Estimates, from a fitted model

Columns: ML-estimated volume per atom [Å³]; ML-estimated highest optical mode frequency [THz]; ML-estimated Debye temperature [kelvins]
C16H8Br6ISe12 | 19.0 81.6 162
Ba3Gd2SnS4 | 30 7.57 232
HfC4S4 | 22 50.3 213
Rb2P2S3O9F2 | 16.6 34.8 261
SrAgF5 | 15.3 16.9 248
ScRhGe0.94B0.06 | 16.2 10.4 384
NiS0.1O0.9 (No. 186) | 9.7 16.7 534
GdAuIn2 | 23 4.92 209
Lu2TiMgO6 | 11.2 21.4 468
Tb3Co4Sn13 | 21 6.79 268
TlAsSnSe3 | 28 7.46 148
TaVF10 | 14.6 26.9 217
Sr0.1Ca0.9WO4 | 13.1 27.3 332
SnIr2O6 | 11.1 23.0 452
KSrAl2BO6 | 13.7 36.2 452
Li2Si4O9 | 11.0 34.3 673
GdSiPt | 19.1 9.77 256
KGaC4O4 | 15.7 59.7 305
ZrAg2As2O8 | 13.7 28.2 314
NdFeSn | 22 6.34 248
Ba3H8N2O8 | 12.0 109 261
LaNiAsO5 (P-1) | 12.5 25.8 426
Na2CCl2O4F5 | 14.6 37.9 228
Ti0.94Sb0.06Al3 | 16.0 10.6 644
Ce2Bi4Br2O11 | 16.8 20.7 244
BaCuGaF7 | 13.1 19.9 328
Ca2MgSO6 (No. 87) | 11.2 31.1 594
Cs2LiTaSe4 | 35 11.8 120
CaVSeO5Br | 16.2 28.7 296
CdAgF5 | 14.3 17.1 228
Tm0.08Cr1.92CuS4 | 17.1 11.7 335
Sr3Yb4O9 | 14.8 18.7 382